These calculated values have been blurred a little, so none is exact

Task: estimate the approximate HSE06 result for Al on Si's site next to O on C's site in 4H-SiC [P63mc].
Answer: binding energy of the complex for neutral defects (positive if bound) 3.09 eV

Task: estimate the approximate HSE06 result for Cl on O's site next to Zn on Al's site in α-Al2O3 [R-3c].
Answer: binding energy of the complex for neutral defects (positive if bound) 7.96 eV

Task: estimate the approximate HSE06 result for Ge on Zr's site next to N on O's site in monoclinic ZrO2 [P21/c] (remark: the host may rearrange around Ge_Zr–N_O(+7); Ge_Zr–N_O(+7) may not be converged).
Answer: binding energy of the complex for Fermi level at the host's own trapped hole's level (positive if bound) 1.47 eV

Q: What does approximate HSE06 give for a Zn–Zn defect pair (Zn_Al–Zn_Al) in wurtzite AlN?
A: The binding energy of the complex for Zn_Al^0 + Zn_Al^+ → (Zn_Al–Zn_Al)^+ (positive if bound) is 0.64 eV.